Machine-learning estimates, not calculations

HfZrO4 (Pc), Ge on Hf's site next to In on Zr's site, an ordered alloy by estimated HSE (remark: shallow levels aren't counted) → (+1/0) donor level above the valence band 0.62 eV
cuprite Cu2O, Y_i migration, charge state +3 by surrogate HSE → migration barrier 0.62 eV
monoclinic HfO2 (P21/c), B on Hf's site next to Nb on Hf's site by ML-estimated HSE → pair binding energy (neutral defects, > 0 is attractive) 3.34 eV
hexagonal La2O3 (P-3m1), N on O's site next to Nb on La's site by surrogate HSE (remark: shallow levels aren't counted) → (−2/−3) triple acceptor level above the valence band 5.21 eV
rutile (TiO2), interstitial manganese adjacent to gallium at the titanium position by surrogate HSE → pair binding energy (neutral defects, > 0 is attractive) 2.81 eV
cubic BN, interstitial sodium adjacent to interstitial hydrogen by estimated HSE → pair binding energy (Fermi energy at the valence band edge, > 0 is attractive) -0.14 eV
2H-MoS2 (P63/mmc), Li on Mo's site next to Se on S's site by estimated HSE (remark: shallow levels aren't counted) → (−2/−3) triple acceptor level below the conduction band 0.33 eV
2H-WSe2, interstitial iron adjacent to oxygen at the selenium position by ML-HSE → pair binding energy (O_Se^{0} + Fe_i^{+2} → (O_Se-Fe_i)^{+2}, > 0 is attractive) 0.06 eV
YOF (R-3m), N migration by the interstitial mechanism, rhombohedral, charge +3 by ML-r²SCAN → migration barrier 1.13 eV
wurtzite BeO, Va_O-mediated S_O diffusion, charge state +2 by estimated r²SCAN → migration barrier 3.4 eV
diamond cubic Si, interstitial sodium adjacent to substitutional fluorine by ML-estimated HSE (remark: shallow levels aren't counted) → (+1/0) donor level below the conduction band 0.64 eV
α-Al2O3, manganese at the aluminum position adjacent to carbon at the aluminum position by estimated HSE (remark: shallow levels aren't counted) → (−4/−5) transition level above the valence band 7.06 eV
wurtzite AlN, interstitial vanadium diffusion, charge state +1 by ML-r²SCAN → migration barrier 2.37 eV
SiC (P63mc), S migration by the vacancy mechanism, 4H, on C's site, paired with a vacancy of C, charge 0 by ML-r²SCAN → migration barrier 3.91 eV
beta-Ga2O3, vacant gallium site adjacent to a vacant gallium site by ML-predicted HSE → pair binding energy (neutral defects, > 0 is attractive) 1.65 eV
rutile GeO2, S_i migration, charge state 0 by ML-predicted r²SCAN → migration barrier 0.8 eV
Ga1 In1 O4 Zn1 (P2/m, #10), vacant oxygen site adjacent to hafnium at the zinc position, ordered alloy structure by surrogate HSE → pair binding energy (Hf_Zn^{+2} + Va_O^{+2} → (Hf_Zn-Va_O)^{+4}, > 0 is attractive) -1.24 eV
cubic Y2O3 (Ia-3, #206), zirconium at the yttrium position adjacent to gallium at the yttrium position by ML-estimated HSE (remark: shallow levels aren't counted) → (+2/+1) double donor level above the valence band 0.47 eV
cubic BAs (F-43m, #216), vacant arsenic site adjacent to potassium at the boron position by estimated HSE → pair binding energy (K_B^{-1} + Va_As^{-1} → (K_B-Va_As)^{-2}, > 0 is attractive) 3.19 eV
wurtzite GaN (P63mc), Re on Ga's site next to Sc on Ga's site by ML-predicted HSE → pair binding energy (Re_Ga^{+2} + Sc_Ga^{0} → (Re_Ga-Sc_Ga)^{+2}, > 0 is attractive) 0.16 eV
cubic GaAs, gallium-on-arsenic antisite defect adjacent to carbon at the arsenic position by ML-predicted HSE (remark: shallow levels aren't counted) → (0/−1) acceptor level above the valence band 0.44 eV
diamond-cubic C, Cr_i migration, charge state +2 by ML-r²SCAN → migration barrier 2.47 eV
tetragonal ZrO2, Fe_i migration, charge state 0 by estimated r²SCAN → migration barrier 1.49 eV
zinc-blende CdTe, fluorine at the tellurium position adjacent to silver at the cadmium position by estimated HSE → pair binding energy (neutral defects, > 0 is attractive) 1.97 eV